Estimates for ideal, clean interfaces

R-3m RbLuO2(0001) on Fddd Ag2SO4(001) by surrogate r²SCAN+rVV10 → work of separation W_sep 0.5 J m⁻²
hcp Er (10-10) on top of orthorhombic FeP₂ (101) by surrogate r²SCAN+rVV10 (remark: this method failed a lab check: work of separation) → work of separation W_sep 3.8 J m⁻²
TiSi₂ (001) [Cmcm] on top of rhombohedral RbLuSe₂ (10-11) by surrogate r²SCAN+rVV10 (remark: this method failed a lab check: work of separation) → work of separation W_sep 0.3 J m⁻²
orthorhombic Fe₃Al₂Si₄ (010) on top of fcc Ag (110) by surrogate r²SCAN+rVV10 → work of separation W_sep 2.3 J m⁻²
I4/mmm Ba2ZrO4(001) on I-4 ZnIn2Te4(100) by surrogate r²SCAN+rVV10 → work of separation W_sep 0.3 J m⁻²
hexagonal Hf (10-11) on top of trigonal Sc₂C (01-11) by surrogate r²SCAN+rVV10 → work of separation W_sep 2.8 J m⁻²
trigonal Hf₂N₂S (0001) on top of rock-salt LiI (100) by surrogate r²SCAN+rVV10 → work of separation W_sep 0.3 J m⁻²
cubic Sc₃InN (111) on top of cubic DyH₂ (111) by surrogate r²SCAN+rVV10 → work of separation W_sep 2 J m⁻²
rhombohedral ZnTiO₃ (10-14) on top of orthorhombic P₂O₅ (100) by surrogate r²SCAN+rVV10 → work of separation W_sep 0.6 J m⁻²
hexagonal Zr₅Ge₃ (10-10) on top of tetragonal Zr₅Te₄ (100) by surrogate r²SCAN+rVV10 → work of separation W_sep 1.7 J m⁻²
tetragonal TiAl₃ (112) on top of orthorhombic AlGaN₂ (010) [wurtzite (10-10)] by surrogate r²SCAN+rVV10 (remark: this method failed a lab check: work of separation) → work of separation W_sep 2.5 J m⁻²
Fm-3m BaF2(111) on P63mc PbI2(0001) by surrogate r²SCAN+rVV10 → work of separation W_sep 0.2 J m⁻²